# Surrogate-model predictions

- GdAc₅O₈ in R3, (112̄0)-oriented surface, from the bulk band edges: ML-DFT-HSE06 ionization potential (IP) 2.63 eV
- K₅SbO₅ in C2, (221)-oriented surface, from the bulk band edges: ML-DFT-HSE06 ionization potential (IP) 3.59 eV